Surrogate-model predictions

Crystal & Space group & Case & Theory & Result \\
\hline
β-silicon nitride & - & complex formed by an In dopant on a Si site and a Sb dopant on a Si site & surrogate HSE06 hybrid DFT & binding energy of the complex (positive if bound) for (In$_{Si}$–Sb$_{Si}$) (q = +1) formed from In$_{Si}$ (q = 0) + Sb$_{Si}$ (q = +1) 0.13 eV \\
zincblende gallium arsenide & F-43m, cubic & complex formed by a Si dopant on an As site and the N interstitial & estimated HSE06 hybrid DFT & binding energy of the complex (positive if bound) for (Si$_{As}$–N$_{i}$) (q = -1) formed from Si$_{As}$ (q = -1) + N$_{i}$ (q = 0) 0.4 eV \\
diamond cubic silicon & - & complex formed by substitutional Zn and the Na interstitial & ML-estimated HSE06 hybrid DFT & binding energy of the complex (positive if bound) for (Zn$_{Si}$–Na$_{i}$) (q = -1) formed from Zn$_{Si}$ (q = -2) + Na$_{i}$ (q = +1) 1.12 eV \\
cubic scandium oxide & Ia-3, cubic & complex formed by a Ba dopant on a Sc site and a Cl dopant on an O site & ML-estimated HSE06 hybrid DFT & binding energy of the complex (positive if bound) for neutral pair from neutral constituents 4.86 eV \\
zincblende zinc selenide & - & complex formed by an In dopant on a Zn site and the N interstitial & estimated HSE06 hybrid DFT & binding energy of the complex (positive if bound) for (In$_{Zn}$–N$_{i}$) (q = +1) formed from In$_{Zn}$ (q = +1) + N$_{i}$ (q = 0) 0.17 eV \\
beta-gallium oxide & - & complex formed by a Sr dopant on a Ga site and a Te dopant on an O site & estimated HSE06 hybrid DFT & binding energy of the complex (positive if bound) for neutral pair from neutral constituents 1.41 eV \\
α-Al2O3 & R-3c & Be on Al's site next to Si on Al's site & ML-estimated HSE06 hybrid DFT & binding energy of the complex (positive if bound) for Fermi energy at the conduction band edge -0.57 eV \\
wurtzite GaN & P63mc & C on Ga's site next to F on N's site & ML-predicted HSE06 hybrid DFT & binding energy of the complex (positive if bound) for (C$_{Ga}$–F$_{N}$) (q = +3) formed from C$_{Ga}$ (q = +1) + F$_{N}$ (q = +2) 0.68 eV \\
alpha-quartz silica & - & complex formed by a Be dopant on a Si site and a vacant Si site & surrogate HSE06 hybrid DFT & binding energy of the complex (positive if bound) for neutral pair from neutral constituents 2.36 eV \\
monoclinic HfO2 & P21/c & K on Hf's site next to interstitial N & ML-predicted HSE06 hybrid DFT & binding energy of the complex (positive if bound) for (K$_{Hf}$–N$_{i}$) (q = -4) formed from K$_{Hf}$ (q = -3) + N$_{i}$ (q = -1) -0.14 eV \\
bixbyite indium oxide & Ia-3, cubic & complex formed by a Be dopant on an In site and the Be interstitial & ML-predicted HSE06 hybrid DFT & binding energy of the complex (positive if bound) for Fermi energy at mid-gap 1.78 eV \\
IGZO (InGaZnO$_4$) & P2/m, monoclinic & complex formed by a Sn dopant on a Ga site and a Ta dopant on an In site, ordered alloy & ML-estimated HSE06 hybrid DFT & binding energy of the complex (positive if bound) for Fermi energy at the valence band edge -0.47 eV \\
zincblende GeSi & F-43m, cubic & complex formed by an Al dopant on a Si site and the F interstitial, ordered alloy & ML-HSE06 hybrid DFT & binding energy of the complex (positive if bound) for Fermi energy at mid-gap 0.26 eV \\
wurtzite zinc oxide & - & complex formed by the Cu interstitial and the N interstitial & estimated HSE06 hybrid DFT & binding energy of the complex (positive if bound) for neutral pair from neutral constituents 1.92 eV \\
h-BN & P63/mmc & Cd on B's site next to Mn on B's site & surrogate HSE06 hybrid DFT & binding energy of the complex (positive if bound) for (Cd$_{B}$–Mn$_{B}$) (q = -2) formed from Cd$_{B}$ (q = -1) + Mn$_{B}$ (q = -1) -0.54 eV \\
rhombohedral perovskite lanthanum aluminate & - & complex formed by a Ca dopant on a La site and a Si dopant on an O site & surrogate HSE06 hybrid DFT & binding energy of the complex (positive if bound) for (Ca$_{La}$–Si$_{O}$) (q = +1) formed from Ca$_{La}$ (q = -1) + Si$_{O}$ (q = +2) 0.9 eV \\